According to ML-r2SCAN+rVV10, RuAl(110) on YB6(111) (calcium hexaboride structure) (remark: this method failed a lab check) has a W$_{sep}$ of 2.88 J/m².